Estimates for ideal, clean interfaces

With ML-estimated r2SCAN+rVV10, we obtain for the rhombohedral Bi₄Se₃(0001)/tetragonal Sr₂ZnN₂(001) interface (remark: this method failed a lab check: work of separation) a work of separation of 0.65 J/m2.
Calculations on the rock-salt thulium nitride (100)/trirutile zinc antimonate (100) interface with ML-estimated r2SCAN+rVV10 yield a work of separation of 1.39 J/m2.
With ML-estimated r2SCAN+rVV10, we obtain for the hexagonal Pt₂B(0001)/A15 Nb₃Au(100) interface a work of separation of 4.12 J/m2.
Calculations on P63/mmc Mg(0001) on F-43m NiMnSb(111) with ML-estimated r2SCAN+rVV10 yield a work of separation of 1.98 J/m2.
Calculations on the tetragonal tungsten disilicide (001)/rhombohedral RbTbSe₂(112̄0) interface with ML-estimated r2SCAN+rVV10 (remark: this method failed a lab check: work of separation) yield a work of separation of 1.06 J/m2.
Calculations on the cubic lithium telluride (110)/trigonal calcium magnesium nitride (101̄1) interface with ML-estimated r2SCAN+rVV10 yield a work of separation of 0.51 J/m2.
With ML-estimated r2SCAN+rVV10, we obtain for the monoclinic Pd₇Se₂(101̄)/rock-salt strontium polonide (100) interface (remark: this method failed a lab check: work of separation) a work of separation of 1.21 J/m2.
Calculations on the tetragonal Ta₂Ni(211)/cubic tantalum nitride (100) interface with ML-estimated r2SCAN+rVV10 yield a work of separation of 3.58 J/m2.
With ML-estimated r2SCAN+rVV10, we obtain for the hexagonal magnesium telluride (101̄0)/cubic lead selenide (100) interface a work of separation of 0.43 J/m2.
Calculations on the hexagonal LaGa₂(101̄1)/orthorhombic copper cadmium germanium sulfide (010) interface with ML-estimated r2SCAN+rVV10 (remark: this method failed a lab check: work of separation) yield a work of separation of 1.21 J/m2.
Calculations on Pm-3m PrMg(110) on P6222 TaGe2(10-10) with ML-estimated r2SCAN+rVV10 yield a work of separation of 2.65 J/m2.
With ML-estimated r2SCAN+rVV10, we obtain for the cubic cobalt disilicide (110)/anti-ThCr2Si2-type Gd₂BiO₂(103) interface a work of separation of 1.63 J/m2.
With ML-estimated r2SCAN+rVV10, we obtain for Pnma NiSi(111) on Fm-3m HoTe(100) a work of separation of 2.01 J/m2.
Calculations on the cubic MgAg(110)/monoclinic cobalt monogermanide (100) interface with ML-estimated r2SCAN+rVV10 yield a work of separation of 2.29 J/m2.
With ML-estimated r2SCAN+rVV10, we obtain for Li(110) on Ti-ended Ti3SiC2(0001) (312 MAX structure) (remark: this method has passed no lab check, and failed one on pairs that react) a work of separation of 1.92 J/m2.
Calculations on Pbcn W2C(101) on Pm-3m YPt3(111) with ML-estimated r2SCAN+rVV10 yield a work of separation of 3.74 J/m2.